# Surrogate-model predictions for known or invented materials (not simulated directly)

crystal & symmetry & case & theory & remark & result \\
\hline
U & P6$_3$/mmc & Si as a dilute alloying solute & ML-DFT-r2SCAN & - & enthalpy of solution from the pure element -0.79 eV \\
Br6 Th1 Tl2 & P2_1/c, monoclinic & - & ML-r²SCAN+rVV10 & - & m$_h$* 2.46 m_0 \\
GaCu$_2$VS$_2$F$_3$ & P-4 & - & ML-DFT-HSE06 & - & predicted VBM–CBM gap 1.02 eV \\
junction between Al$_{0.75}$In$_{0.25}$As and Hg$_{0.125}$Cd$_{0.875}$S$_{0.6875}$Se$_{0.3125}$ on GaSb(001) & - & - & ML-HSE06 + SOC & this method failed a lab check & CBO (Hg$_{0.125}$Cd$_{0.875}$S$_{0.6875}$Se$_{0.3125}$ relative to In$_{0.25}$Al$_{0.75}$As) -0.81 eV \\
Zr$_2$Cu deposited on CdSe (10-10) & - & - & ML-r²SCAN with HSE06 band edges & this method failed a lab check & electron Schottky barrier -0.28 eV \\
Ge4SeS3 & P-1 & Sb on Ge's site & an ML model of the study of a defect (r²SCAN+rVV10, against HSE06's band edges) & further charges may be stable & energy of formation of the defect with the Fermi energy at the gap centre, in the growth limit that favours it 0.79 eV \\
P6$_3$/mmc MoTe$_2$ (0001) with a P4/mmm MnPd (101) overlayer & - & - & ML-r²SCAN+rVV10 & this method failed a lab check & work of separation 0.97 J/m2 \\
In0.375Ga0.625As/InAs on InP(001) & - & - & ML-HSE06 + SOC & this method failed a lab check & CBO (InAs relative to In$_{0.375}$Ga$_{0.625}$As) -0.18 eV \\
potassium gold gallium hydride K$_2$AuGaH$_6$ & Cm & - & ML-DFT-r2SCAN & - & m$_h$* 1.65 m_0 \\
SrPd3Ag2 & P6/mmm & - & ML-DFT-r2SCAN & - & resistivity ρ at 300 K 11.7 micro-ohm cm \\
amorphous Si–As–Se (29 at.% Si, 9 at.% As and 62 at.% Se) & - & - & ML-r²SCAN with HSE06's shift & a learned potential made the glass; this method failed a lab check & predicted optical band gap E$_g$ from the Tauc plot 2.35 eV \\
BaLa(BO$_3$)F$_2$ & P1 & - & ML-DFT-r2SCAN & without LO-TO splitting & highest phonon wavenumber at q = 0 (without LO–TO splitting) 1284 cm^-1 \\
AgAlTeSe & I2$_1$2$_1$2$_1$ & substitutional fluorine impurity at the selenium site, in the growth environment that most promotes this defect & ML-r²SCAN+rVV10 with HSE06 band edges & further charges may be stable & defect formation energy E^f for a mid-gap Fermi level 1.93 eV \\
calcium zinc silicide CaZnSi & P6$_3$/mmc & - & ML-DFT-r2SCAN & - & resistivity ρ at 300 K 73 micro-ohm cm \\
Pd$_3$Pt$_2$Al intermetallic & Fd-3m & - & ML-DFT-r2SCAN & - & ΔE$_f$ -0.47 eV atom⁻¹ \\
CdAlAsSe(11-20) & R3m & - & ML-r²SCAN+rVV10 & - & VBM depth below vacuum 5.80 eV \\
Ba$_2$SrCu$_6$As$_6$O$_{24}$ & P2$_1$/c & at a temperature of 300 K & ML-DFT-r2SCAN & - & κ$_{lat}$ without phonon-isotope scattering 1.48 W/m·K \\
largely disordered ZnZr in contact with Al$_2$O$_3$, with 2 O/nm² at the interface & - & - & ML-DFT-r2SCAN & a learned potential made the glass; this method failed a lab check & gate electrode EWF 3.71 eV \\
SrZnBe2(BO3)2F2 & P-3 & - & ML-DFT-r2SCAN & - & static k value 9.3 \\
yttrium copper oxide YCu$_5$O$_4$ & P2/c & - & ML-r²SCAN+rVV10 & - & ΔE$_f$ -1.30 eV atom⁻¹ \\
Mg5NiO6 & C2/m & - & ML-r²SCAN+U & - & shear modulus μ 131 GPa \\
amorphous SiLaAlO$_x$ (Si:La:Al = 60:32:8) & - & - & ML-DFT-r2SCAN & a learned potential made the glass & predicted E$_g$ (with band tails) 4.53 eV \\
AgIn(SO$_4$)$_2$ & C2/m & - & ML-DFT-r2SCAN & - & bulk elastic modulus 43.3 GPa \\
rocksaline MgMoN$_2$ & - & substitutional gallium impurity at the magnesium site & ML-r²SCAN with HSE06 band edges & further charges may be stable & (1+/0) charge transition level above the VBM 1.06 eV \\
bilayer MgSeO3(H2O) & - & - & ML-r²SCAN+rVV10 & this method failed a lab check & work of separation 0.292 J/m2 \\
calcium lanthanum bismuth nitride CaLa$_2$BiN & P4/mmm & - & ML-r²SCAN+rVV10 & - & plasma energy ħω_p 4.18 eV \\
junction between Ga$_{0.1875}$In$_{0.8125}$As and Zn$_{0.4375}$Cd$_{0.3125}$Mg$_{0.25}$Se on GaAs(001) & - & - & ML-HSE06 + SOC & this method failed a lab check & CBO (Zn$_{0.4375}$Cd$_{0.3125}$Mg$_{0.25}$Se relative to In$_{0.8125}$Ga$_{0.1875}$As) 0.52 eV \\
LiGeS & R-3m & - & ML-DFT-r2SCAN & without LO-TO splitting & highest phonon wavenumber at q = 0 (without LO–TO splitting) 432 cm^-1 \\
barium iron oxide BaFe$_3$O$_5$ & Cmcm & (025) surface & ML-r²SCAN+U+rVV10 & - & γ$_{surf}$ 1.12 J/m2 \\
Mg3As2 & R-3c & - & ML-DFT-r2SCAN & - & static k value 16.4 \\
amorphous As–Sb–S (12 at.% As, 43 at.% Sb and 45 at.% S) & - & - & ML-r²SCAN+D3 & a learned potential made the glass & energy of formation -0.11 eV atom⁻¹ \\
CaZn3O4 & Cm & interstitial H & ML-r²SCAN with HSE06 band edges & further charges may be stable & (1+/0) charge transition level above the VBM 2.96 eV \\